Task: estimate the ML-DFT-PBEsol result for monoclinic Nb7V2O10 [C2/m].
Answer: electrical resistivity at 300 K 86 μΩ cm

Task: estimate the ML-hybrid DFT (HSE06) result for monoclinic Tm2Sc28Sn8Bi7Te15 [P2/m] (remark: 4f levels left out).
Answer: estimated VBM–CBM gap 0.00 eV

Task: estimate the ML-r2SCAN with HSE06 band edges result for a S-on-Be antisite defect (SBe) in cubic Cd3BeS4 [P-43m] (remark: further charges may be stable).
Answer: (0/−) CTL above the VBM 1.89 eV

Q: What does ML-r2SCAN+rVV10 give for Tl2SeS3 [Pnma] (remark: without LO-TO splitting)?
A: The ω_max(Γ) is 397 cm-1.

Task: estimate the ML-r2SCAN with hybrid band edges result for amorphous Ga0.6Zr0.4O1.46N0.16 on SiGe (remark: a learned potential made the glass; this method failed a lab check).
Answer: ΔE_c (Ga0.6Zr0.4O1.46N0.16 relative to SiGe) 0.89 eV

Q: What does ML-r2SCAN+rVV10 with HSE06 band edges give for hexagonal Pr(0001)/cubic InAs(110) (remark: this method failed a lab check; 4f levels left out)?
A: The n-SBH is -0.40 eV.

Task: estimate the ML-HSE06 + SOC result for the In0.125Ga0.875P0.9375Sb0.0625–Ge heterointerface grown on GaAs(001) (remark: this method failed a lab check).
Answer: ΔE_v (In0.125Ga0.875P0.9375Sb0.0625 relative to Ge) -0.74 eV

Task: estimate the ML-r2SCAN on a learned potential's paths result for Ni migration by the interstitial mechanism in Ni2CoSiS4 [I-42m] (charge: 1, path: the easiest).
Answer: migration energy ΔE_m 0.43 eV

Q: What does ML-RPBE give for the (110) surface of SmPt4Al [F-43m]?
A: The DFT-RPBE CH3 adsorption energy is 0.54 eV.

Task: estimate the ML-r2SCAN+rVV10 result for rhombohedral NaAgCa2Cl6 [R3].
Answer: effective mass of holes 10.2 m_0

Task: estimate the ML-HSE06 + SOC result for InAs0.5625P0.4375/In0.625Ga0.375As0.6875Sb0.3125 on InP(001) (remark: this method failed a lab check).
Answer: ΔE_c (In0.625Ga0.375As0.6875Sb0.3125 relative to InAs0.5625P0.4375) 0.02 eV

Task: estimate the ML-hybrid DFT (HSE06) result for amorphous Sb26Ge12Se39S23 (remark: a learned potential made the glass).
Answer: estimated gap without tail states 2.32 eV

Task: estimate the ML-RPBE result for the (0001) face of hexagonal TiPdIn [P6_3/mmc].
Answer: E_ads(C) from RPBE 2.42 eV

Q: What does ML-r2SCAN+rVV10 with HSE06 band edges give for the NbSe2/1L GaSe junction (remark: this method failed a lab check)?
A: The n-SBH is 2.16 eV.

Q: What does ML-r2SCAN on a learned potential's paths give for vacancy-mediated In self-diffusion in orthorhombic CaPdIn3 [Cmcm] (path: the easiest)?
A: The migration energy ΔE_m is 0.43 eV.

Task: estimate the ML-DFT (r2SCAN) result for TiSeS [P213] (at 300 K).
Answer: lattice thermal conductivity κ_l in the absence of isotopic disorder 5.2 W m-1 K-1

Task: estimate the ML-HSE06 + SOC result for the InxGa1−xAs (x = 0.8125)–In0.625Ga0.375As0.875Sb0.125 heterointerface grown on In0.25Al0.75As(001) (remark: this method failed a lab check).
Answer: ΔE_c (In0.625Ga0.375As0.875Sb0.125 relative to In0.8125Ga0.1875As) 0.08 eV

Q: What does ML-r2SCAN+rVV10 on a learned potential's paths give for vacancy-mediated Ag self-diffusion in tetragonal AgGaS2 (silver gallium sulfide) [I-42d] (ion charge: 1, path: the easiest)?
A: The migration energy ΔE_m is 0.51 eV.

Q: What does ML-DFT-PBEsol give for rhombohedral MgAg2Rh4 [R-3m]?
A: The elastic shear modulus is 68 GPa.

Q: What does ML-hybrid DFT (HSE06) give for LiTa12Ni3Sn2HgP5 [P-3m1]?
A: The estimated VBM–CBM gap is 0.00 eV.

Task: estimate the ML model of a dielectric-dependent hybrid + SOC result for β-Al0.25Ga1.75O3/β-Ga2O3 on β-AlIn0.25Ga0.75O3(001) (remark: this method failed a lab check).
Answer: ΔE_c (β-Ga2O3 relative to β-Al0.25Ga1.75O3) -0.19 eV

Q: What does ML-r2SCAN+rVV10 give for TlCeAuSe3 [Cmcm]?
A: The enthalpy of formation is -1.08 eV per atom.

Q: What does ML-DFT (r2SCAN) give for Si in the Ni matrix (T = 850 K)?
A: The free energy change per solute atom on segregation from the bulk to grain boundaries is -0.39 eV.

Q: What does ML-r2SCAN with HSE06 band edges give for the Cd vacancy (VCd) in monoclinic Cd2Ge2As3P [C2] (at the allowed chemical potentials that minimize its formation energy) (remark: further charges may be stable)?
A: The defect formation energy at mid-gap is 1.63 eV.

Q: What does ML-HSEsol give for tetragonal AgAlS2 (silver aluminum sulfide) [I-42d] (remark: without LO-TO splitting)?
A: The ω_max(Γ) is 459 cm-1.

Q: What does ML-hybrid DFT (HSE06) give for monoclinic CsRb2GeF7 [P2_1/c]?
A: The estimated VBM–CBM gap is 7.44 eV.

Task: estimate the ML-r2SCAN+rVV10 result for Fm-3m BaSe(100) on I-4 Ni3P(110) (remark: this method failed a lab check).
Answer: interfacial work of separation 1.00 J/m^2

Task: estimate the ML-DD-RSH-CAM with spin-orbit coupling result for CdAl4As4S [P1].
Answer: estimated VBM–CBM gap 2.57 eV

Q: What does ML-DFT (r2SCAN) give for rhombohedral La2Ni16Sb [R3m]?
A: The elastic shear modulus is 66 GPa.

Q: What does an ML model of the study of adsorption in HSE06+D4 (starting from r2SCAN+rVV10's structures) give for the (10-17) surface of Y4CoTe [R3m]?
A: The HSE06+D4 adsorption energy of sulfur is -3.88 eV.

Q: What does ML-HSE06 + SOC give for the InxGa1−xP (x = 0.5)–ZnS1−xSex (x = 0.875) heterointerface grown on Ge(110) (remark: this method failed a lab check)?
A: The ΔE_c (ZnS0.125Se0.875 relative to In0.5Ga0.5P) is -0.09 eV.

Q: What does ML-hybrid DFT (HSE06) give for Be on the Al site (BeAl) in B1 aluminum nitride (remark: further charges may be stable)?
A: The (0/−) CTL above the VBM is 0.10 eV.